Q: What does ML-r2SCAN+rVV10 with HSE06 band edges give for rhombohedral LaAlO3 (0001) deposited on trigonal CaMg2N2 (0001)?
A: The VBM of LaAlO3 relative to CaMg2N2 is -3.68 eV.

Task: estimate the ML-r2SCAN+rVV10 with HSE06 band edges result for trigonal SrMg2As2 (10-11) deposited on cubic KZnF3 (100), coincidence cell 2.
Answer: VBM of SrMg2As2 relative to KZnF3 4.46 eV

Q: What does ML-r2SCAN+rVV10 with HSE06 band edges give for cubic SrTiO3 (110) deposited on orthorhombic Bi2TeO6 (010)?
A: The VBM of SrTiO3 relative to Bi2TeO6 is 0.08 eV.

Q: What does ML-r2SCAN+rVV10 with HSE06 band edges give for orthorhombic PbBi2S4 (100) deposited on CrVO4-type InVO4 (001)?
A: The VBM of PbBi2S4 relative to InVO4 is 1.81 eV.

Task: estimate the ML-r2SCAN+rVV10 with HSE06 band edges result for cubic KCl (110) deposited on zinc-blende BN (110).
Answer: VBM of KCl relative to BN -0.59 eV

Task: estimate the ML-r2SCAN+rVV10 with HSE06 band edges result for hexagonal MoS2 (0001) deposited on cubic Si (110), coincidence cell 2.
Answer: VBM of MoS2 relative to Si -0.05 eV

Q: What does ML-r2SCAN+rVV10 with HSE06 band edges give for trigonal Te (10-10) deposited on α-CaF2 (111)?
A: The VBM of Te relative to CaF2 is 4.95 eV.

Q: What does ML-r2SCAN+rVV10 with HSE06 band edges give for P41212 TeO2(100) on I-42d CuGaSe2(110)?
A: The VBM of TeO2 relative to CuGaSe2 is -2.01 eV.